Machine-learning estimates, not calculations

InP(110) on a Ge<sub>4</sub>As<sub>2</sub>Te<sub>7</sub>(0001) substrate; ML-r²SCAN+rVV10; work of separation: 0.26 J/m²
Fm-3m NiSi2(111) on Fm-3m Ar(111); ML-r²SCAN+rVV10 (remark: this method failed a lab check: work of separation); work of separation: 0.18 J/m²
CoGa(110) on a NbFeSb(110) substrate; ML-r²SCAN+rVV10 (remark: this method failed a lab check: work of separation); work of separation: 3.77 J/m²
Cd(0001)/ζ-Fe2N-type W<sub>2</sub>C(101) interface; ML-r²SCAN+rVV10 (remark: this method has passed no lab check, and failed one on pairs that react); work of separation: 2.22 J/m²
Ti(0001)/TaN(10−11) (ε-TaN type) interface; ML-r²SCAN+rVV10 (remark: this method has passed no lab check, and failed one on pairs that react); work of separation: 4.74 J/m²
Zr(10-11) on a Co<sub>2</sub>FeAl(100) substrate; ML-r²SCAN+rVV10; work of separation: 4.94 J/m²
F-43m SiGe(110) on R-3m SmSI(0001); ML-r²SCAN+rVV10; work of separation: 0.24 J/m²
Pnma ZrGe(010) on Fm-3m TbN(100); ML-r²SCAN+rVV10 (remark: this method failed a lab check: work of separation); work of separation: 1.92 J/m²
In(001) on an YPtSb(100) substrate; ML-r²SCAN+rVV10 (remark: this method failed a lab check: work of separation); work of separation: 1.6 J/m²
PdHg(110) on a Ba<sub>2</sub>Bi<sub>2</sub>O<sub>5</sub>(10-1) substrate; ML-r²SCAN+rVV10 (remark: this method failed a lab check: work of separation); work of separation: 0.64 J/m²
Pt(111)/Ta-terminated TaN(0001) (ε-TaN type) interface; ML-r²SCAN+rVV10 (remark: this method has passed no lab check, and failed one on pairs that react); work of separation: 6.45 J/m²
Cmcm V2B3(010) on P-43n Ag3PO4(100); ML-r²SCAN+rVV10 (remark: this method failed a lab check: work of separation); work of separation: 3.18 J/m²
KDyS<sub>2</sub>(10-14) on a BiInO<sub>3</sub>(110) substrate; ML-r²SCAN+rVV10; work of separation: 0.86 J/m²
Mg<sub>2</sub>Sn(110) on a SrTiO<sub>3</sub>(110) substrate; ML-r²SCAN+rVV10; work of separation: 1.5 J/m²
CdCl<sub>2</sub>(0001) on an AgGaSe<sub>2</sub>(110) substrate; ML-r²SCAN+rVV10; work of separation: 0.17 J/m²
W<sub>2</sub>C(101) on a WTe<sub>2</sub>(001) substrate; ML-r²SCAN+rVV10; work of separation: 1.74 J/m²
PrH<sub>2</sub>(110) on a Sb(0001) substrate; ML-r²SCAN+rVV10; work of separation: 0.92 J/m²
CoAl(110) on an InP(100) substrate; ML-r²SCAN+rVV10 (remark: this method failed a lab check: work of separation); work of separation: 2.47 J/m²
Cmcm ScSi(111) on P63/mmc Nb2GaC(0001); ML-r²SCAN+rVV10; work of separation: 3.76 J/m²
NbIr<sub>3</sub>(110) on an AlP(110) substrate; ML-r²SCAN+rVV10 (remark: this method failed a lab check: work of separation); work of separation: 3.91 J/m²
SrMg(100) on a ZnIn<sub>2</sub>Se<sub>4</sub>(001) substrate; ML-r²SCAN+rVV10 (remark: this method failed a lab check: work of separation); work of separation: 2.21 J/m²
ScB<sub>2</sub>(10-11) on a Si<sub>2</sub>CN<sub>4</sub>(100) substrate; ML-r²SCAN+rVV10 (remark: this method failed a lab check: work of separation); work of separation: 2.06 J/m²
PdSb<sub>2</sub>(111) on a CaI<sub>2</sub>(0001) substrate; ML-r²SCAN+rVV10 (remark: this method failed a lab check: work of separation); work of separation: 0.47 J/m²
CsPbCl<sub>3</sub>(100) on a CeO<sub>2</sub>(110) substrate; ML-r²SCAN+rVV10; work of separation: 0.81 J/m²